These calculated values have been blurred a little, so none is exact.

Question: For Sr at the La position in A-type lanthanum sesquioxide, what is the transition level below conduction band (0/-1) in approximate HSE06? Answer: about 5.0 eV.
Approximate HSE06 predicts the transition level below conduction band (-1/-2) for F at the S position next to C at the S position in 2H-moly disulfide (P63/mmc) to be about -0.3 eV.
For an O monovacancy next to a Ge monovacancy in rutile germanium(IV) oxide (P42/mnm) (remark: the host may rearrange around v_Ge–v_O(+1); v_Ge–v_O can rearrange into a lower defect), the transition level below conduction band (+1/-1) at the approximate HSE06 level of theory is 2.7 eV.
Within the approximate HSE06 approximation, the transition level below conduction band (-2/-3) for a Sn monovacancy next to F at the O position in cassiterite (tin(IV) oxide) (remark: F_O–v_Sn can rearrange into a lower defect) takes the value about 0.55 eV.
Method: approximate HSE06; property: transition level below conduction band (+1/0); structure: an O interstitial next to an O interstitial in monoclinic hafnium(IV) oxide (P21/c) (remark: O_i–O_i(0) is lower with its parts further apart); value: about 4.9 eV.
Result for W at the In position in indium gallium zinc oxide (P2/m, ordered alloy phase), approximate HSE06 level, transition level below conduction band (+2/+1): about 0.69 eV.
System: Y at the Zr position in baddeleyite (zirconium(IV) oxide); functional: approximate HSE06; transition level below conduction band (0/-1): 4.90 eV.
Approximate HSE06 predicts the transition level below conduction band (+1/0) for Si on Zr's site next to Ti on Zr's site in monoclinic ZrO2 (P21/c) to be about 4.16 eV.
In approximate HSE06, the transition level below conduction band (0/-2) associated with an O interstitial next to S at the O position in beta-gallium sesquioxide is 0.12 eV.
Checked the approximate HSE06 transition level below conduction band (+2/0) for Sb on Si's site next to interstitial H in diamond cubic Si (Fd-3m) and got 1.22 eV.
When N at the O position next to F at the O position in zircon-type hafnium(IV) silicate is treated with approximate HSE06, the transition level below conduction band (+2/+1) is 5.9 eV.
We consider La on Hf's site next to a vacancy of O in HfSiO4 (I41/amd), for which the approximate HSE06 transition level below conduction band (-2/-3) is -0.69 eV.
For a N monovacancy next to a Si antisite on the N site in beta-trisilicon tetranitride, we find the approximate HSE06 transition level below conduction band (0/-2) to be 2.45 eV.
